# Learned estimates of DFT results for materials that may not exist (not simulated directly)

When ZnNiP2O7 (#2) is calculated with ML-r2SCAN+rVV10 (remark: without LO-TO splitting), the highest zone-center phonon frequency is 1185 cm⁻¹.

We ran ML-r2SCAN with HSE06 band edges on WGe2 on GaN(000-1) (remark: this method failed a lab check) and found that its electron barrier is 0.5 eV.

When SiGe(110) contacted by Pt3In is calculated with ML-r2SCAN with HSE06 band edges (remark: this method failed a lab check), the electron barrier is 0.8 eV.

We ran ML-r2SCAN meta-GGA on non-crystalline Sn17.4In8.7Hf5.8Zn4.3O63.8 (remark: a learned potential made the glass) and found that its static dielectric constant is 16.

We ran ML-r2SCAN meta-GGA on amorphous cobalt-iron-zirconium-boron (51 at.% Co, 38 at.% Fe, 6 at.% Zr and 5 at.% B) (remark: a learned potential made the glass; the modulus is about 15% above a fully relaxed glass's) and found that its Young's modulus is 150 GPa.

When KRbSc2O6 (potassium rubidium scandium oxide) (#2) is calculated with ML-r2SCAN meta-GGA, the formation energy is -2.4 eV per atom.

We ran ML-r2SCAN meta-GGA on Be3Mo on amorphous ZrO2 with 7 O/nm² between them (remark: a learned potential made the glass; this method failed a lab check) and found that its effective work function is 3.8 eV.

When NiMnSn2O6 (nickel manganese tin oxide) (#148) is calculated with ML-r2SCAN+U, the estimated band gap is 1.4 eV.